| crystal | symmetry | functional | result |
|---|---|---|---|
| silane | Fdd2 | ML-r²SCAN | vibrational Helmholtz energy A_vib at 100 K 180.7 meV per atom |
| SnNiCu₂ | P4/mmm | ML-r²SCAN | light transmittance τv of a 10 nm layer 30.2 % |